* trigonal RhPdIn₂ (P3m1, #156): ML-r²SCAN+rVV10 formation energy per atom -0.48 eV atom⁻¹
* amorphous Ga50S50: ML-r²SCAN+D3 (remark: a learned potential made the glass) predicted gap without tail states 2.35 eV
* tetragonal CuHg₂InS₄ (I4̄, #82), at 300 K: ML-r²SCAN lattice thermal conductivity without isotope scattering 1.01 W/m·K
* indium arsenide/Al₀.₇₅Ga₀.₂₅Sb on a (001) AlAs₀.₁₂₅Sb₀.₈₇₅ substrate: ML-HSE06 + SOC (remark: this method failed a lab check) band offset VBM(InAs) − VBM(Al₀.₇₅Ga₀.₂₅Sb) -0.30 eV
* cubic Rh₃In₃Bi₄ (Im3̄m, #229), (100) face: an ML model of the study of adsorption in HSE06 (starting from r²SCAN+rVV10's structures) carbon adsorption energy calculated with the HSE06 hybrid functional 3.67 eV
* triclinic LiSrP₃O₉ (P1̄, #2): ML-r²SCAN incompressibility 52 GPa
* monoclinic ZnTi₂MoO₈ (P2/c, #13), neutral O monovacancy (VO), O-rich: ML-r²SCAN formation energy 3.98 eV
* strontium zirconate/CaZr₀.₅Sn₀.₅O₃ on a (001) NdGaO₃ substrate: an ML model of a dielectric-dependent hybrid + SOC (remark: this method failed a lab check) band offset CBM(CaZr₀.₅Sn₀.₅O₃) − CBM(SrZrO₃) 0.76 eV
* Sc₅Ge₃(101̄0) [P6₃/mcm] grown on rubidium calcium fluoride (100) [Pm3̄m]: ML-r²SCAN+rVV10 (remark: this method failed a lab check) work of separation (WoS) 1.10 J m⁻²
* monoclinic Zn₂GeO₃ (P2₁, #4): ML-HSE06 high-frequency dielectric constant 3.90
* tetragonal AgCuHgGeTe₄ (I4̄, #82), interstitial Nb atom (Nbᵢ): an ML model of the study of a defect (r²SCAN, against HSE06's band edges) (remark: further charges may be stable) defect formation energy at mid-gap under the most favorable growth conditions 2.94 eV
* In0.1875Al0.0625Ga0.75As/GaAs0.625Sb0.375 on GaAs(001): ML-HSE06 + SOC (remark: this method failed a lab check) band offset CBM(GaAs₀.₆₂₅Sb₀.₃₇₅) − CBM(In₀.₁₈₇₅Al₀.₀₆₂₅Ga₀.₇₅As) 0.24 eV
* Zr₅Ge₃/indium phosphide (110) interface: ML-r²SCAN with HSE06 band edges (remark: this method failed a lab check) n-type Schottky barrier 0.31 eV
* rhombohedral Lu₇Np₇Cu₃S₁₆ (R3̄m, #166): ML-HSE06 predicted Eg 0.00 eV
* potassium niobate/SrZr₀.₂₅Ti₀.₇₅O₃ on a (001) Sr₀.₅Ca₀.₅Hf₀.₂₅Sn₀.₇₅O₃ substrate: an ML model of a dielectric-dependent hybrid + SOC (remark: this method failed a lab check) band offset CBM(SrZr₀.₂₅Ti₀.₇₅O₃) − CBM(KNbO₃) 0.67 eV
* rhombohedral TlAgGa₂Cl₈ (R3̄, #148): ML-HSE06 predicted Eg 4.82 eV